# Properties predicted by machine learning for real and hypothetical materials (not calculations)

Q: What does ML-HSE06 + spin-orbit coupling give for ZnSe/In0.625Ga0.375As0.75P0.25 on AlAs(001) (remark: this method failed a lab check)?
A: The hole barrier from the first layer into the second is -1.0 eV.

Q: What does ML-HSE06 + spin-orbit coupling give for Mg0.375Cd0.125Zn0.5O/In0.125Al0.625Ga0.25N on Al0.1875Ga0.8125N(0001) (remark: this method failed a lab check)?
A: The hole barrier from the first layer into the second is 0.1 eV.

Task: estimate the ML-HSE06 + spin-orbit coupling result for the interface of In₀.₃₁₂₅Ga₀.₆₈₇₅P₀.₅₆₂₅Sb₀.₄₃₇₅ with GaAs₁₋ₓSbₓ (x = 0.8125), coherently strained to (001)-oriented In₀.₃₇₅Al₀.₆₂₅As (remark: this method failed a lab check).
Answer: hole barrier from the first layer into the second -0.5 eV

Task: estimate the ML-HSE06 + spin-orbit coupling result for the interface of Cd₀.₁₂₅Mg₀.₈₇₅S₀.₅Se₀.₅ with Zn₀.₁₈₇₅Mg₀.₈₁₂₅S₀.₃₁₂₅Se₀.₄₃₇₅Te₀.₂₅, coherently strained to (001)-oriented MgS (remark: this method failed a lab check).
Answer: hole barrier from the first layer into the second -1.0 eV

Q: What does ML-HSE06 + spin-orbit coupling give for the interface of In₀.₃₇₅Ga₀.₆₂₅As₀.₁₈₇₅P₀.₈₁₂₅ with AlAs₁₋ₓPₓ (x = 0.6875), coherently strained to (001)-oriented Ge (remark: this method failed a lab check)?
A: The hole barrier from the first layer into the second is 0.4 eV.

Task: estimate the ML-HSE06 + spin-orbit coupling result for the interface of In₀.₁₂₅Al₀.₅Ga₀.₃₇₅As with InₓGa₁₋ₓAs (x = 0.375), coherently strained to (110)-oriented InP (remark: this method failed a lab check).
Answer: hole barrier from the first layer into the second -0.2 eV

Task: estimate the ML-HSE06 + spin-orbit coupling result for the interface of InₓGa₁₋ₓAs (x = 0.8125) with Al₀.₈₁₂₅Ga₀.₁₈₇₅As₀.₂₅Sb₀.₇₅, coherently strained to (001)-oriented GaAs (remark: this method failed a lab check).
Answer: hole barrier from the first layer into the second -0.3 eV

Task: estimate the ML-HSE06 + spin-orbit coupling result for the interface of ZnS₁₋ₓTeₓ (x = 0.875) with In₀.₁₈₇₅Al₀.₇₅Ga₀.₀₆₂₅As, coherently strained to (110)-oriented GaAs₀.₅₆₂₅Sb₀.₄₃₇₅ (remark: this method failed a lab check).
Answer: hole barrier from the first layer into the second 0.3 eV

Task: estimate the ML-HSE06 + spin-orbit coupling result for the interface of MgₓZn₁₋ₓO (x = 0.0625) with ZnO, coherently strained to (0001)-oriented In₀.₃₇₅Al₀.₆₂₅N (remark: this method failed a lab check).
Answer: hole barrier from the first layer into the second -0.1 eV

Task: estimate the ML-HSE06 + spin-orbit coupling result for the interface of Ge₁₋ₓSnₓ (x = 0.125) with GaAs, coherently strained to (001)-oriented Al₀.₃₁₂₅Ga₀.₆₈₇₅As (remark: this method failed a lab check).
Answer: hole barrier from the first layer into the second 0.8 eV

Task: estimate the ML-HSE06 + spin-orbit coupling result for the interface of In₀.₅₆₂₅Ga₀.₄₃₇₅As₀.₃₁₂₅Sb₀.₆₈₇₅ with InₓAl₁₋ₓSb (x = 0.5625), coherently strained to (001)-oriented InAs (remark: this method failed a lab check).
Answer: hole barrier from the first layer into the second 0.0 eV

Q: What does ML-HSE06 + spin-orbit coupling give for the interface of InP with InₓAl₁₋ₓAs (x = 0.625), coherently strained to (110)-oriented Ge (remark: this method failed a lab check)?
A: The hole barrier from the first layer into the second is -0.3 eV.

Q: What does ML-HSE06 + spin-orbit coupling give for the interface of AlAs with AlₓGa₁₋ₓAs (x = 0.0625), coherently strained to (001)-oriented In₀.₃₇₅Al₀.₆₂₅As (remark: this method failed a lab check)?
A: The hole barrier from the first layer into the second is -0.6 eV.

Task: estimate the ML-HSE06 + spin-orbit coupling result for the interface of InₓGa₁₋ₓAs (x = 0.875) with In₀.₀₆₂₅Al₀.₆₂₅Ga₀.₃₁₂₅Sb, coherently strained to (001)-oriented ZnTe (remark: this method failed a lab check).
Answer: hole barrier from the first layer into the second -0.4 eV

Task: estimate the ML-HSE06 + spin-orbit coupling result for AlAs/Al0.4375Ga0.5625As0.75P0.25 on Ge(110) (remark: this method failed a lab check).
Answer: hole barrier from the first layer into the second -0.2 eV

Q: What does ML-HSE06 + spin-orbit coupling give for ZnSe0.5625Te0.4375/Al0.1875Ga0.8125As0.75P0.25 on GaAs(001) (remark: this method failed a lab check)?
A: The hole barrier from the first layer into the second is -0.1 eV.

Task: estimate the ML-HSE06 + spin-orbit coupling result for the interface of In₀.₆₂₅Ga₀.₃₇₅As₀.₉₃₇₅Sb₀.₀₆₂₅ with ZnSe, coherently strained to (001)-oriented InP (remark: this method failed a lab check).
Answer: hole barrier from the first layer into the second 0.8 eV

Q: What does ML-HSE06 + spin-orbit coupling give for In0.6875Al0.0625Ga0.25As/Cd0.5625Mg0.4375S0.5625Se0.4375 on InP(001) (remark: this method failed a lab check)?
A: The hole barrier from the first layer into the second is 1.5 eV.

Q: What does ML-HSE06 + spin-orbit coupling give for Hg0.125Cd0.125Mg0.75Te/Hg0.5625Mg0.4375Te on CdTe(001) (remark: this method failed a lab check)?
A: The hole barrier from the first layer into the second is -0.4 eV.

Q: What does ML-HSE06 + spin-orbit coupling give for the interface of In₀.₃₇₅Ga₀.₆₂₅As₀.₈₁₂₅Sb₀.₁₈₇₅ with In₀.₁₂₅Ga₀.₈₇₅As₀.₄₃₇₅Sb₀.₅₆₂₅, coherently strained to (001)-oriented InP (remark: this method failed a lab check)?
A: The hole barrier from the first layer into the second is -0.3 eV.

Task: estimate the ML-HSE06 + spin-orbit coupling result for the interface of Si with AlₓGa₁₋ₓAs (x = 0.625), coherently strained to (001)-oriented Si₀.₁₈₇₅Ge₀.₈₁₂₅ (remark: this method failed a lab check).
Answer: hole barrier from the first layer into the second 0.2 eV

Task: estimate the ML-HSE06 + spin-orbit coupling result for the interface of Si₁₋ₓGeₓ (x = 0.4375) with AlP, coherently strained to (110)-oriented Ge (remark: this method failed a lab check).
Answer: hole barrier from the first layer into the second 1.1 eV

Q: What does ML-HSE06 + spin-orbit coupling give for the interface of Si with GaAs₁₋ₓPₓ (x = 0.4375), coherently strained to (001)-oriented GaAs (remark: this method failed a lab check)?
A: The hole barrier from the first layer into the second is 0.0 eV.

Q: What does ML-HSE06 + spin-orbit coupling give for the interface of Al₀.₈₇₅Ga₀.₁₂₅As₀.₂₅Sb₀.₇₅ with AlAs, coherently strained to (001)-oriented InP (remark: this method failed a lab check)?
A: The hole barrier from the first layer into the second is 0.7 eV.